Estimates, from a fitted model

For each compound: ML-estimated mean atomic volume [Å³]; ML-estimated nanoindentation hardness [HV]; ML-estimated bulk modulus [gigapascals]; ML-estimated Young modulus [gigapascals]; ML-estimated θ_D [K]
Tb0.99Pr0.01Te3 29.5 159 47 60 177
RuSYb 17.96 504 120 135 265
Ir2LiO12V3 11.78 828 90 112 389
BaH16Na2O8P2S6 [C2/c] 13.03 95 19 24.2 286
SrSnAs2O8 14.20 485 58 90 367
BiNi2O6P 11.63 607 100 135 413
Co4FeSc3 14.52 555 130 136 393
Mn0.9Cu0.1SbSe2Br 25.9 103 29 34.9 173
P3C3IH6O2 [C2/c] 14.19 167 10 15.6 214
Lu1.96Cr0.04CdSe4 27.0 247 66 56 190
SrAlAgS3 22.0 227 53 67 284
Ce10Ge5Cl4 27.7 324 53 72 219
RbCuBr3 29.4 77 15 18.9 136
SnFeF5 14.74 263 29 46.1 273
CaMg 32.0 97 26 37.0 324
F14Nb2Tc3 14.87 367 24 38.4 241
Cl2H9N4Si 10.60 96 17 23.6 337
CuO12Si4Tb2 12.71 1017 100 127 471
H5C5SeF 11.08 150 10 11.6 224
As2H16C3Cl2O8 10.05 85 15 20.9 293
AgSe4Tc 21.9 186 47 47.6 184
B2CeRh2Si 13.91 1138 170 203 397
C6CuK20MnO16 [P-1] 20.2 164 28 29.5 261
CeCo5Mg 14.34 423 120 117 302